Values estimated by a neural network for materials that may not exist (not first-principles results).

Formula; Functional; Remark; per-atom formation energy [eV atom⁻¹]
Al-Ta-Si-Ti-O glass (cation ratio Al:Ta:Si:Ti = 47:27:18:8); ML-r2SCAN meta-GGA; a learned potential made the glass; -3.03
Si-Y-La-Sc-O glass (cation ratio Si:Y:La:Sc = 62:19:14:5); ML-r2SCAN meta-GGA; a learned potential made the glass; -3.24
Si-Al-Sr-Y-O glass (cation ratio Si:Al:Sr:Y = 71:14:9:6); ML-r2SCAN meta-GGA; a learned potential made the glass; -3.05
Si-La-O glass (cation ratio Si:La = 52:48); ML-r2SCAN meta-GGA; a learned potential made the glass; -3.35
Si-S-Te-Ge glass (23 at.% S, 18 at.% Te and 11 at.% Ge, balance Si); ML-r²SCAN+D3; a learned potential made the glass; -0.15
Se-Ge-Si-Sb glass (15 at.% Ge, 8 at.% Si and 7 at.% Sb, balance Se); ML-r²SCAN+D3; a learned potential made the glass; -0.20
amorphous Se34Si11S55; ML-r²SCAN+D3; a learned potential made the glass; -0.13
amorphous Ge19Si18Ga3Te60; ML-r²SCAN+D3; a learned potential made the glass; 0.03
Si-Ti-Ta-O glass (cation ratio Si:Ti:Ta = 87:8:5); ML-r2SCAN meta-GGA; a learned potential made the glass; -2.93
amorphous Si87Sc13 oxide; ML-r2SCAN meta-GGA; a learned potential made the glass; -2.99
amorphous Y68Si18Sc14 oxide; ML-r2SCAN meta-GGA; a learned potential made the glass; -3.47
amorphous Al47Te27La26 oxide; ML-r2SCAN meta-GGA; a learned potential made the glass; -2.77
amorphous Si78Al22 oxynitride with 21% N; ML-r2SCAN meta-GGA; a learned potential made the glass; -2.48
S-Te-Ga-Ge glass (31 at.% Te, 9 at.% Ga and 7 at.% Ge, balance S); ML-r²SCAN+D3; a learned potential made the glass; -0.15
S-Ge-As glass (39 at.% Ge and 16 at.% As, balance S); ML-r²SCAN+D3; a learned potential made the glass; -0.13
Si-Mg-O glass (cation ratio Si:Mg = 56:44); ML-r2SCAN meta-GGA; a learned potential made the glass; -2.92
Se-Ge-Si-As glass (27 at.% Ge, 14 at.% Si and 4 at.% As, balance Se); ML-r²SCAN+D3; a learned potential made the glass; -0.21
Te-Sb-Se-Ge glass (25 at.% Sb, 25 at.% Se and 21 at.% Ge, balance Te); ML-r²SCAN+D3; a learned potential made the glass; -0.04
amorphous Sb79Mg11Al10 oxide; ML-r2SCAN meta-GGA; a learned potential made the glass; -2.01
Ge-Sc-Y-Ta-O glass (cation ratio Ge:Sc:Y:Ta = 47:31:18:4); ML-r2SCAN meta-GGA; a learned potential made the glass; -2.86
Si-Sc-O glass (cation ratio Si:Sc = 62:38); ML-r2SCAN meta-GGA; a learned potential made the glass; -3.17
Te-Sb-Ga glass (36 at.% Sb and 7 at.% Ga, balance Te); ML-r²SCAN+D3; a learned potential made the glass; -0.04
S-Ge-Si glass (33 at.% Ge and 9 at.% Si, balance S); ML-r²SCAN+D3; a learned potential made the glass; -0.34
amorphous As53Y31Mg16 oxide; ML-r2SCAN meta-GGA; a learned potential made the glass; -2.66
SiSe glass; ML-r²SCAN+D3; a learned potential made the glass; -0.29
amorphous Sb81Sr19 oxide; ML-r2SCAN meta-GGA; a learned potential made the glass; -2.03
Si22.5Al13.4Y2.3O48.2N13.6 glass; ML-r2SCAN meta-GGA; a learned potential made the glass; -2.56
Si21.4Sc8.9Al5.8Y2.7O45.2N15.9 glass; ML-r2SCAN meta-GGA; a learned potential made the glass; -2.64
Se-Ge-Te-As glass (20 at.% Ge, 20 at.% Te and 16 at.% As, balance Se); ML-r²SCAN+D3; a learned potential made the glass; -0.05
Se-Te-Ga-As glass (29 at.% Te, 19 at.% Ga and 19 at.% As, balance Se); ML-r²SCAN+D3; a learned potential made the glass; -0.19
Al-Te-O glass (cation ratio Al:Te = 54:46); ML-r2SCAN meta-GGA; a learned potential made the glass; -2.28
amorphous Se97La3 oxide; ML-r2SCAN meta-GGA; a learned potential made the glass; -1.47